Estimated by a model fitted to DFT

Q: What does ML-predicted HSE06 give for Mg_Hf-V_Zr in ordered Hf0.5Zr0.5O2 (Pc) (an ordered alloy) (remark: shallow levels aren't counted)?
A: The acceptor level (0/-1) above E_v is 1.36 eV.